Estimates for ideal, clean interfaces

| formula | functional | remark | work of separation [J/m²] |
|---|---|---|---|
| I4/mcm Zr2Ni(110) with a P6/mmm NbB2(0001) overlayer | ML-r²SCAN+rVV10 | - | 6.28 |
| film of Nb(110) on TaB(111) | ML-r²SCAN+rVV10 | this method has passed no lab check, and failed one on pairs that react | 4.76 |
| film of Pd(111) on TaN-terminated tungsten carbide-type TaN(10−11) | ML-r²SCAN+rVV10 | this method has passed no lab check, and failed one on pairs that react | 3.65 |
| R-3m RbTbSe2(10-14) on P-3m1 BaMg2Sb2(0001) | ML-r²SCAN+rVV10 | - | 0.66 |
| I-43m Li3NbO4(100) with a Pm-3m VIr3(100) overlayer | ML-r²SCAN+rVV10 | this method failed a lab check: work of separation | 1.39 |
| film of Al(111) on TaN-terminated tungsten carbide-type TaN(10−11) | ML-r²SCAN+rVV10 | this method has passed no lab check, and failed one on pairs that react | 2.92 |
| P4/nmm LaCuOSe(102) with a P-4m2 AlInAs2(112) [zincblende (110)] overlayer | ML-r²SCAN+rVV10 | - | 0.86 |
| P-3m1 Ag2BaS2(0001) with a P4/mmm CoPt(001) overlayer | ML-r²SCAN+rVV10 | this method failed a lab check: work of separation | 1.61 |
| P312 SrGeTeO6(0001) with a P63/mmc Na3As(0001) overlayer | ML-r²SCAN+rVV10 | - | 1.42 |
| film of Mo(110) on NaTaO3(010) | ML-r²SCAN+rVV10 | this method failed a lab check: a work of adhesion's change between two substrates | 0.91 |
| P63/mmc Hf2S(10-12) on R3m GeTe(11-20) | ML-r²SCAN+rVV10 | this method failed a lab check: work of separation | 2.58 |
| P3121 AlPO4(0001) with a P-31c Ti6O(0001) overlayer | ML-r²SCAN+rVV10 | this method failed a lab check: work of separation | 2.44 |
| P-4m2 InGaAs2(100) [zincblende (110)] on P21/c Ba3As14(010) | ML-r²SCAN+rVV10 | - | 0.51 |
| Fm-3m LaBi(100) with a P63/mmc Be(10-10) overlayer | ML-r²SCAN+rVV10 | - | 1.41 |
| I-42d CuBS2(110) with a P63/mmc Ti(10-11) overlayer | ML-r²SCAN+rVV10 | this method failed a lab check: work of separation | 3.2 |
| P-3m1 SrMg2Sb2(0001) with a Cmcm TaB(010) overlayer | ML-r²SCAN+rVV10 | this method failed a lab check: work of separation | 2.21 |
| Pm-3m CoAl(110) with a P42/mnm MoO2(101) overlayer | ML-r²SCAN+rVV10 | - | 2.55 |
| I-42d CuAlTe2(110) with a R-3m Sr2NBr(10-14) overlayer | ML-r²SCAN+rVV10 | - | 0.8 |
| I4/mmm Sr2ZnN2(110) with a Fd-3m Ge(100) overlayer | ML-r²SCAN+rVV10 | - | 1.3 |
| P-3m1 Ni2In3(10-10) with an Immm Ti3B4(001) overlayer | ML-r²SCAN+rVV10 | - | 3.46 |
| P6/mmm TaB2(10-11) with a P42/mnm CrO2(100) overlayer | ML-r²SCAN+rVV10 | - | 2.16 |
| P21/c Pd7Se2(001) on I41/amd TiO2(101) | ML-r²SCAN+rVV10 | this method failed a lab check: work of separation | 0.69 |
| I4/mmm Pt2Si(112) on P-3m1 Li2CeP2(0001) | ML-r²SCAN+rVV10 | this method failed a lab check: work of separation | 1.42 |
| Fd-3m Si(110) with a Pnma HfSi(110) overlayer | ML-r²SCAN+rVV10 | this method failed a lab check: work of separation | 2.59 |